Estimated by a model fitted to DFT

* polar orthorhombic HfO2 in Pca2_1, complex formed by N substituting for O and K substituting for Hf: ML-predicted HSE06 binding energy of the complex (positive if bound) for K_{Hf}^-3 + N_{O}^+2 -> (K_{Hf}–N_{O})^-1 2.31 eV
* 3C-SiC in F-43m, complex formed by a Si vacancy and Bi substituting for C: ML-estimated HSE06 binding energy of the complex (positive if bound) for Fermi energy at the conduction band edge 4.98 eV
* alpha-Al2O3, complex formed by a Ni interstitial defect and Re substituting for Al: ML-predicted HSE06 binding energy of the complex (positive if bound) for Fermi energy at mid-gap 0.6 eV